Estimated by a model fitted to DFT

Compound, Theory, Remark, Result
CdTe(110) (F-43m)/Ca3SnO(110) (Pm-3m), surrogate r2SCAN+rVV10, -, work of separation per unit area 1.37 J/m²
Sr(111)/HfSi(210) interface, surrogate r2SCAN+rVV10, "this method has passed no lab check, and failed one on pairs that react", interface separation energy 1.6 J/m²
NiSb(10-11) (P63/mmc)/Ir(100) (Fm-3m), surrogate r2SCAN+rVV10, -, work of separation per unit area 3.59 J/m²
ZrPtGe(001) (Pnma)/Sn(110) (I41/amd), surrogate r2SCAN+rVV10, -, work of separation per unit area 2.23 J/m²
BiOCl(001) (P4/nmm)/K3OI(100) (Pm-3m), surrogate r2SCAN+rVV10, -, work of separation per unit area 0.51 J/m²
Au(111) (Fm-3m)/Nb3Te(111) (Pm-3n), surrogate r2SCAN+rVV10, -, work of separation per unit area 3.32 J/m²
V2AlC(10-10) (P63/mmc)/AgInS2(101) (I-42d), surrogate r2SCAN+rVV10, this method failed a lab check: work of separation, work of separation per unit area 1.38 J/m²
AlAs(111)A (F-43m)/LiRhO2(0001) (R-3m), surrogate r2SCAN+rVV10, -, work of separation per unit area 0.5 J/m²